formula  space group  method  remark  result
CaBi2FeO6  R3  ML-r²SCAN+U  -  F_vib including zero-point energy at 298 K 15 meV/atom
B7AsP6  R3  ML-r²SCAN+rVV10  -  F_vib including zero-point energy at 298 K 88 meV/atom
MnNi2Pt  P4/mmm  ML-r²SCAN  -  wavelength of the reflectance dip 681 nm
monoclinic Rb₂Ba₃Cu₂P₂S₁₀  C2/m  ML-r²SCAN+rVV10  -  predicted dE_g^dir/d ln V 0.52 eV
monoclinic ZrSn₂B₁₈H₁₉BrO₆  P2₁  ML-r²SCAN+rVV10  -  energy distance from the lowest conduction band to the next 0.01 eV
rhombohedral NiBO₃  R3̄c  ML-r²SCAN+U  -  V/N 8.36 Å3/atom
orthorhombic Ba₄Cu₂Sc₂O₉  Fmmm  ML-r²SCAN+SOC  -  SOC-induced conduction-band spin splitting 0.0 meV
NiAlCr4S8  F-43m  ML-r²SCAN  -  Debye temperature 462 K
tetragonal RbNa₂In₃F₁₂  I4/mcm  ML-r²SCAN shifted to the HSE06 gap  -  photovoltaic efficiency limit of a 0.5 μm film from direct optical transitions 0.0 %
tetragonal ordered Zn₁.₅Hg₀.₅SiSeS₃  I4̄  ML-r²SCAN+rVV10 shifted to the HSE06 gap  -  ordinary index no at 589 nm (E ⊥ c) 2.57
Ba(110) deposited on molybdenum disilicide-structured MoSi₂(110)  -  ML-r²SCAN+rVV10  this method failed a lab check  equilibrium contact angle 0 deg
monoclinic In₄SnS₇  P2₁/m  ML-r²SCAN+rVV10  -  energy spacing of the two uppermost valence bands 0.010 eV